Properties predicted by machine learning:

[ML-r²SCAN, quasi-harmonic to first order] AuCa₃Si₃ (#12): r²SCAN orientation-averaged coefficient of linear thermal expansion at 300 K = 13.6 ppm/K
[ML-r2SCAN] Zn₂Au₂La (#129): direction-averaged coefficient of linear thermal expansion (CLTE) at 300 K = 15.3 ppm/K